{"compound": "triclinic Ba3CaIn4O11", "space_group": "P-1", "method": "ML-r2SCAN", "static relative permittivity": 19.8}
{"compound": "monoclinic Sr2Ru3O8", "space_group": "C2/m", "method": "ML-r²SCAN and HSE06", "static relative permittivity": 12.3}
{"compound": "rhombohedral KScS2", "space_group": "R-3m", "method": "ML-r²SCAN and r²SCAN+rVV10", "static relative permittivity": 12.4}
{"compound": "KPtPaS3", "space_group": "Cmcm", "method": "ML-r2SCAN", "static relative permittivity": 18.2}
{"compound": "trigonal Ra2Gd4SiS2O8", "space_group": "P-3m1", "method": "ML-r²SCAN and HSE06", "static relative permittivity": 17.8}
{"compound": "monoclinic GaBTe3", "space_group": "Cc", "method": "ML-r²SCAN and r²SCAN+rVV10", "static relative permittivity": 12.3}
{"compound": "monoclinic Rb2SeS4", "space_group": "P2_1/c", "method": "ML-r²SCANh", "static relative permittivity": 6.42}
{"compound": "triclinic Ra2Ga3O8", "space_group": "P-1", "method": "ML-r²SCAN+U and HSE06", "static relative permittivity": 9.7}
{"compound": "monoclinic Mg4Hg2S5Br4Cl6", "space_group": "P2_1/c", "method": "ML-r²SCAN and r²SCAN+rVV10", "static relative permittivity": 7.0}
{"compound": "RbZnC3N3", "space_group": "I4/mcm", "method": "ML-r²SCANh", "static relative permittivity": 4.58}
{"compound": "Sr3Fe4Co2O12", "space_group": "I41/amd", "method": "ML-r2SCAN", "static relative permittivity": 18.3}
{"compound": "monoclinic CsIn(HPO4)2", "space_group": "P2_1/c", "method": "ML-HSE06", "static relative permittivity": 6.9}